Surrogate-model predictions for materials that may not exist (not first-principles results).

When a TaC(100)/Ba4Sb2O(001) Schottky contact is calculated with ML-r2SCAN+rVV10 with HSE06 band edges (remark: this method failed a lab check), the p-type SBH is 0.69 eV.

When a SiTe2(0001)/AlN(10-10) Schottky contact is calculated with ML-r2SCAN+rVV10 with HSE06 band edges (remark: this method failed a lab check), the p-type SBH is 1.92 eV.

When a LaZn(100)/PbS(100) Schottky contact is calculated with ML-r2SCAN+rVV10 with HSE06 band edges (remark: this method failed a lab check), the p-type SBH is 0.50 eV.

We ran ML-r2SCAN+rVV10 with HSE06 band edges on a Cu3Ge(001)/Ba3W2O9(01-12) Schottky contact (remark: this method failed a lab check) and found that its p-type SBH is 3.66 eV.

We ran ML-r2SCAN+rVV10 with HSE06 band edges on a cubic La(100)/InSe(0001) [P-6m2] Schottky contact (remark: this method failed a lab check) and found that its p-type SBH is 0.48 eV.

When Fm-3m Al(100) on P-3m1 Ba5Nb4O15(0001) is calculated with ML-r2SCAN+rVV10 with HSE06 band edges (remark: this method failed a lab check), the p-type SBH is 3.52 eV.

When a Cr3C(011)/AlWO4(20-1) Schottky contact is calculated with ML-r2SCAN+rVV10 with HSE06 band edges (remark: this method failed a lab check), the p-type SBH is 2.02 eV.

When a Nb(110)/KNdTe2(0001) Schottky contact is calculated with ML-r2SCAN+rVV10 with HSE06 band edges (remark: this method failed a lab check; 4f levels left out), the p-type SBH is -0.22 eV.